Formula	Symmetry	Method	Im ε_inter at ħω = 5 eV
La8As3P12Pd16S	P-4m2, #115	ML-r2SCAN meta-GGA	7.7
Sn2PtZnMg4	P-6m2, #187	ML-r2SCAN meta-GGA	5.4
Ag6Cu3Sc19Sb7	Cm, #8	ML-r2SCAN meta-GGA	8.1
VTiSe2	P-3m1, #164	ML-r2SCAN meta-GGA	9
PtCa2GeP2	Fmmm, #69	ML-r2SCAN meta-GGA	7.6
Pt2NiEu2Pm4	I4/mmm, #139	ML-r2SCAN meta-GGA	6.6
In5AgCa2	I4/mmm, #139	ML-r2SCAN meta-GGA	4.4
In4Pd2Hf	P4/mmm, #123	ML-r2SCAN meta-GGA	8.4
Hf4NiBi2	I4/mcm	ML-r2SCAN meta-GGA	12
Ni2CoNb	Amm2, #38	ML-r2SCAN meta-GGA	9
VNbTa	Fmm2, #42	ML-r2SCAN meta-GGA	16
Au2Mg5Ba	C2/m, #12	ML-r2SCAN meta-GGA	2.5
NiTh2Te10S2	C2/m, #12	ML-r²SCAN+rVV10	7.2
Ag3SiSeS3	Cm, #8	ML-r2SCAN meta-GGA	6.7
Rh2Pt2Mg	C2/m, #12	ML-r2SCAN meta-GGA	5.4
AlSnNi2Co2Mn2	P-4m2, #115	ML-r2SCAN meta-GGA	7.8